A fitted model's guesses for known or invented materials (not simulated directly)

[ML-r2SCAN+U and HSE06] Ba5Sm8Mn4O21 (I4/m): high-frequency dielectric constant = 4.2
[ML-r2SCAN with HSE06 band edges] InGaAs₂(110) with a TiZn₂ overlayer (remark: this method failed a lab check): n-type barrier height = -0.2 eV